## La2TiMnO6 (P21/c), at 300 K
ML-r2SCAN+U results
median speed (heat carriers): 3.0 km/s

## rhombohedral La₆Mg₃ZrTi₂O₁₈ (R3̄m), evaluated at temperature T = 300 K
ML-r2SCAN meta-GGA results
median speed (heat carriers): 3.1 km/s

## orthorhombic potassium copper phosphate (Cmce), evaluated at temperature T = 300 K
ML-r2SCAN meta-GGA results
median speed (heat carriers): 2.4 km/s

## monoclinic BaMg₇Se₄S₄ (P2₁), evaluated at temperature T = 300 K
ML-r2SCAN+rVV10 results
median speed (heat carriers): 1.9 km/s

## tetragonal RbHfAsSe (P4/nmm), evaluated at temperature T = 300 K
ML-r2SCAN+rVV10 results
median speed (heat carriers): 1.8 km/s

## orthorhombic SmSc₂InS₆ (Cmmm), evaluated at temperature T = 300 K
ML-r2SCAN meta-GGA results
median speed (heat carriers): 2.5 km/s

## orthorhombic Sr₂ZnO₃ (Immm), evaluated at temperature T = 300 K
ML-r2SCAN meta-GGA results
median speed (heat carriers): 3.1 km/s

## rhombohedral BiKP₂Se₆ (R3̄), evaluated at temperature T = 300 K
ML-r2SCAN+rVV10 results
median speed (heat carriers): 1.3 km/s